Estimates from a network trained on simulations for possibly hypothetical materials (not calculations):

Compound & Space group & System & Functional & Remark & Result \\
\hline
CsRb2KAu4 & #166 & - & ML-r2SCAN & - & conduction-band effective mass 0.263 m_e \\
BaCa2Zr4PbO12 & #26 & - & ML-HSE06 & - & ε_∞ 4.41 \\
P63/mmc MoSe2(0001) on I-42m Cu2CdGeSe4(001), fit 2 & - & - & ML-r2SCAN+rVV10 with HSE06 band edges & - & VBO (MoSe2 relative to Cu2CdGeSe4) -0.44 eV \\
Al2GeSe & #122 & interstitial H atom (H_i), in the growth limit that most favours this defect & ML-r2SCAN with HSE06 band edges & further charges may be stable & ΔH_f (E_F = E_VBM + E_g/2) 1.49 eV \\
Rb5GeP3 & #62 & - & ML-r2SCAN & - & shear modulus G 9.2 GPa \\
film of NiAl(110) [Pm-3m] on CdS(100) [F-43m] & - & - & ML-r2SCAN+rVV10 with HSE06 band edges & this method failed a lab check & Schottky barrier height for electrons 0.53 eV \\
Zr2Cu in contact with AlN(0001) & - & - & ML-r2SCAN with HSE06 band edges & this method failed a lab check & Schottky barrier height for electrons 2.87 eV \\
Sc3YC & #221 & - & ML-r2SCAN & - & electrical resistivity at 300 K 92 micro-ohm cm \\
Y3CuO5 & #12 & - & ML-r2SCAN & without LO-TO splitting & ω_max(Γ) 674 cm^-1 \\
Mn4AgBi6Se2 & Pmm2 & - & ML-r2SCAN & - & E_f -0.18 eV atom⁻¹ \\
Ca5Bi2O2 & #12 & - & ML-r2SCAN & - & static k value 20.0 \\
amorphous Hf0.62Ta0.28La0.1O2.09 & - & - & ML-r2SCAN+rVV10 & a learned potential made the glass & ΔE_f -3.55 eV atom⁻¹ \\
Pd7S4 & #18 & (001)-oriented surface & ML-RPBE & - & ΔE_S (RPBE) -0.42 eV \\
amorphous Al0.9Sr0.1OxNy (N/(N+O) = 0.76) & - & - & ML-r2SCAN+rVV10 & a learned potential made the glass & ΔE_f -1.78 eV atom⁻¹ \\
RuSiAs & #4 & (100)-oriented surface & ML-r2SCAN & - & surface energy 1.35 J/m^2 \\
V3Sn in contact with c-BN(001) & - & - & ML-r2SCAN with HSE06 band edges & this method failed a lab check & Schottky barrier height for electrons 3.04 eV \\
Pt16B3 & #15 & (31-1)-oriented surface & ML-r2SCAN & - & surface energy 1.64 J/m^2 \\
Y2ZnSn2Ge2H3 & #8 & - & ML-r2SCAN & - & estimated bandgap energy 0.00 eV \\
V3Ge in contact with InP(110) & - & - & ML-r2SCAN with HSE06 band edges & this method failed a lab check & Schottky barrier height for electrons 0.34 eV \\
CoGa5(BO3)6 & #2 & - & ML-r2SCAN & - & shear modulus G 125 GPa \\
Ba2AuZn & #123 & neutral Au-site vacancy (V_Au), μ_Au at the Au-rich limit & ML-r2SCAN & - & energy of formation 1.20 eV \\
V2AlC(0001) [P6_3/mmc]/ZnS(110) [F-43m] & - & - & ML-r2SCAN+rVV10 & this method failed a lab check & work of interfacial separation 2.63 J/m^2 \\
SrLa2ZnO5 & #140 & - & ML-r2SCAN+U & - & ε_∞ 4.32 \\
MgSnAs2 & I-42d & N on Sn's site, in the growth that favours it most & ML-r2SCAN+rVV10 with HSE06 band edges & further charges may be stable & ΔH_f (E_F = E_VBM + E_g/2) 3.26 eV \\